According to ML-HSE06+SOC, the ZnCdSe (18.75% Zn)/Zn$_{0.375}$Cd$_{0.5625}$Mg$_{0.0625}$Se heterojunction grown on ZnTe(001) (remark: this method failed a lab check) has a VBO (Zn$_{0.1875}$Cd$_{0.8125}$Se relative to Zn$_{0.375}$Cd$_{0.5625}$Mg$_{0.0625}$Se) of 0.00 eV. According to ML-r²SCAN+rVV10 with HSE06 band edges, trigonal SnS$_{2}$(0001) covered by cubic Xe(110) has a VBO (Xe relative to SnS$_{2}$) of -0.68 eV.